compound, symmetry, method, remark, result
trigonal SrPt2O6, "P-31m, #162", ML-r2SCAN meta-GGA, -, bulk modulus B_0 104 GPa
"silicon-arsenic-tellurium glass (12 at.% Si, 10 at.% As and 78 at.% Te)", -, ML-r²SCAN with HSE06's shift, a learned potential made the glass; this method failed a lab check, predicted Tauc optical gap 0.73 eV